# Predictions of a model fitted to DFT for real and hypothetical materials

Calculations on substitutional La on the K site in K₂TiO₃ (Cmcm, orthorhombic) (in the growth limit that most favours this defect) with ML-r2SCAN with HSE06 band edges (remark: further charges may be stable) yield an energy of defect formation with the Fermi level at the gap centre of -1.78 eV.